# Estimates from a network trained on simulations for real and hypothetical materials (not first-principles results)

monoclinic MnP2O6 [C2/c], neutral V(P) defect, P-rich | ML-r²SCAN | energy of formation 8.47 eV
cubic PrCu3O4 [Pm-3n], neutral V(O) defect, O-rich | ML-r²SCAN | energy of formation 2.92 eV
orthorhombic Ca4AgAuN2 [Amm2], neutral V(N) defect, N-rich | ML-r²SCAN | energy of formation 1.34 eV
orthorhombic La2AgAlS5 [Cmc2_1], neutral V(Al) defect, Al-rich | ML-r²SCAN | energy of formation 4.86 eV
cubic Zn2CoTaO6 [Fm-3m], neutral V(O) defect, O-rich | ML-r²SCAN | energy of formation 4.03 eV
orthorhombic Ag2GeSe2S [Cmc2_1], neutral V(Ag) defect, Ag-rich | ML-r2SCAN+rVV10 | energy of formation 0.47 eV
orthorhombic Ti2SnSi [Amm2], neutral V(Ti) defect, Ti-rich | ML-r²SCAN | energy of formation 1.84 eV
tetragonal Ta4RhN2 [P4/m], neutral V(N) defect, N-rich | ML-r²SCAN | energy of formation 3.07 eV
cubic Tb2Nb3V5Ga3C6 [Fm-3m], neutral v(C) defect, C-rich | ML-r²SCAN | energy of formation 1.80 eV
tetragonal ZrSnTe [P4/nmm], neutral V(Sn) defect, Sn-rich | ML-r2SCAN+rVV10 | energy of formation 1.25 eV
Na6BSb3 [P21/m], neutral Sb vacancy, Sb-rich | ML-r2SCAN+rVV10 | energy of formation 2.96 eV
Ba6Ca4Mo3H2O20 [I-4], neutral O vacancy, O-rich | ML-r²SCAN | energy of formation 3.55 eV
trigonal Cr6Al4B9 [P3m1], neutral V(Al) defect, Al-rich | ML-r²SCAN | energy of formation 1.12 eV
orthorhombic TaAlP [Pnma], neutral V(Al) defect, Al-rich | ML-r²SCAN | energy of formation 0.51 eV
Ca11YHg10As9Se9 [Cm], neutral Se vacancy, Se-rich | ML-r2SCAN+rVV10 | energy of formation 3.68 eV
monoclinic Li6TlSn3 [P2_1/m], neutral V(Li) defect, Li-rich | ML-r²SCAN | energy of formation 0.81 eV
tetragonal SmGa6 [P4/nbm], neutral V(Sm) defect, Sm-rich | ML-r²SCAN | energy of formation 3.47 eV
HfTeSe [C2/m], neutral Se vacancy, Se-rich | ML-HSE06+D3 | energy of formation 3.77 eV
Sr6CaSn(AlO3)6 [R-3], neutral Al vacancy, Al-rich | ML-r²SCAN | energy of formation 11.75 eV
orthorhombic WCrO6 [Amm2], neutral V(O) defect, O-rich | ML-r²SCAN | energy of formation 1.55 eV
tetragonal Ca2GaSbO6 [I4/m], neutral V(Ga) defect, Ga-rich | ML-r²SCAN | energy of formation 9.94 eV
rhombohedral Sr8Ca18MgO27 [R-3m], neutral V(O) defect, O-rich | ML-r²SCAN | energy of formation 7.01 eV
rhombohedral Si3N4 [R-3m], neutral V(N) defect, N-rich | ML-r²SCAN | energy of formation 5.13 eV
tetragonal TiVRh2 [P4/mmm], neutral v(Ti) defect, Ti-rich | ML-r²SCAN | energy of formation 2.82 eV